CuAu(001) deposited on AlInP2(001) [zincblende (100)] by ML-r²SCAN+rVV10 with HSE06 band edges (remark: this method failed a lab check) => electron barrier 1.04 eV
Pd3Sn(110) deposited on AlInP2(112) [zincblende (110)] by ML-r²SCAN+rVV10 with HSE06 band edges (remark: this method failed a lab check) => electron barrier 1.20 eV
I41md NbP(001) on P63/mmc BaNiO3(10-10) by ML-r²SCAN+rVV10 with HSE06 band edges (remark: this method failed a lab check) => electron barrier 0.46 eV
Au(111) deposited on FeAs2(010) by ML-r²SCAN+rVV10 with HSE06 band edges (remark: this method failed a lab check) => electron barrier 0.43 eV
LaSb(100) deposited on triclinic HfZrO4(101) [baddeleyite (-101)] by ML-r²SCAN+rVV10 with HSE06 band edges (remark: this method failed a lab check) => electron barrier 1.23 eV
Hf5Ge3(10-10) deposited on SrGa2P2(0001) [P63/mmc], fit 2 by ML-r²SCAN+rVV10 with HSE06 band edges (remark: this method failed a lab check) => electron barrier 0.82 eV
Ta2C(0001) deposited on GaGeTe(0001) by ML-r²SCAN+rVV10 with HSE06 band edges (remark: this method failed a lab check) => electron barrier 0.50 eV
Ti6O(0001) deposited on GaP(100) by ML-r²SCAN+rVV10 with HSE06 band edges (remark: this method failed a lab check) => electron barrier 1.46 eV
TiSi2(010) [Cmcm] deposited on hexagonal MoS2(0001) by ML-r²SCAN+rVV10 with HSE06 band edges (remark: this method failed a lab check) => electron barrier 0.45 eV
R-3m PdCoO2(01-15) on P4/nmm Ba2OTe(001) by ML-r²SCAN+rVV10 with HSE06 band edges (remark: this method failed a lab check) => electron barrier 0.95 eV
ScPd3(110) deposited on cubic PbTiO3(100), fit 2 by ML-r²SCAN+rVV10 with HSE06 band edges (remark: this method failed a lab check) => electron barrier 0.23 eV
NbB2(10-11) deposited on CrN(100) by ML-r²SCAN+rVV10 with HSE06 band edges (remark: this method failed a lab check) => electron barrier 0.42 eV